Surrogate-model predictions

{"compound": "Cmcm Zr3AlN(001) on I4/m CsAgO(110)", "method": "ML-r2SCAN+rVV10", "remark": "this method failed a lab check: work of separation", "work per unit area to separate the interface into two free surfaces [J m-2]": 2.57}
{"compound": "cubic AlP(110)/tetragonal ZnSnP2(110) junction", "method": "ML-r2SCAN+rVV10", "work per unit area to separate the interface into two free surfaces [J m-2]": 2.07}
{"compound": "Y(0001) bonded to ReB2(10−10)", "method": "ML-r2SCAN+rVV10", "remark": "this method has passed no lab check, and failed one on pairs that react", "reversible work per unit area to separate the interface into two free surfaces [J m-2]": 4.01}
{"compound": "Pt(001) bonded to Mo5Si3(101)", "method": "ML-r2SCAN+rVV10", "remark": "this method has passed no lab check, and failed one on pairs that react", "reversible work per unit area to separate the interface into two free surfaces [J m-2]": 4.65}